Machine-learning estimates.

monoclinic C19H13BrO2 (P2_1) / ML-r2SCAN+rVV10 shifted to the HSE06 gap / optical absorption coefficient for vertical transitions at a wavelength of 589 nm: 0 per μm
tetragonal Na2 Pt1 (I4/mcm) / ML-DFT (r2SCAN) / reflectance at a wavelength of 633 nm: 47 %
tetragonal Rh1 Ta1 Y1 (P4/nmm) / ML-DFT (r2SCAN) / cohesive energy: 6.3 eV per atom
rhombohedral Hf1 Se2 (R-3m), neutral Se vacancy, at the Se-rich extreme / ML-r2SCAN+rVV10 / E_f (unrelaxed): 4.2 eV
triclinic Cd1 F2 Mn2 O8 P2 (P-1) / ML-r2SCAN+U / ΔE to next VB (same spin): 0.09 eV
tetragonal Cs2 F4 Pd1 (P4/mmm), T = 300 K / ML-DFT (r2SCAN) / median mean free path Λ of thermal energy carriers: 9 nm
K (110)/MoB (112) (α-MoB type) interface / ML-r2SCAN+rVV10 (remark: this method failed a lab check) / Wad (capped at 2γ_metal): 0.26 J/m2
orthorhombic V1 Zn5 Zr6 (Cmmm) / ML-DFT (r2SCAN) / imaginary dielectric function ε2 (interband only) at 0.5 eV: 45
Ca12Zn6In (Im-3) / ML-DFT (r2SCAN) / perceptual lightness L*: 85
tetragonal As1 La1 Ni1 Sb1 W1 (P4/nmm) / ML-DFT (r2SCAN) / incompressibility K: 123 GPa
La2Mn5Al8Pd5 (P4/mmm) / ML-DFT (r2SCAN) / Debye temperature (ΘD): 360 K
cubic C1 La6 O1 Sc2 (Fm-3m) / ML-r2SCAN+rVV10 / universal elastic anisotropy (AU): 0.18